Machine-learning estimates, not calculations

{"formula": "cubic BaNbO3(110) on tetragonal Cu2S(101)", "xc": "estimated r²SCAN+rVV10", "remark": "this method failed a lab check: work of separation", "work of interfacial separation [J m⁻²]": 1.21}
{"formula": "orthorhombic ZrPtGe(100) on rhombohedral Pd20Te7(01-12)", "xc": "estimated r²SCAN+rVV10", "work of interfacial separation [J m⁻²]": 3.77}
{"formula": "tetragonal TiAl3(101) on oP10-CrB4(001)", "xc": "estimated r²SCAN+rVV10", "work of interfacial separation [J m⁻²]": 4.36}
{"formula": "tetragonal Ti5Se4(100) on tetragonal NbPd3(001)", "xc": "estimated r²SCAN+rVV10", "work of interfacial separation [J m⁻²]": 1.87}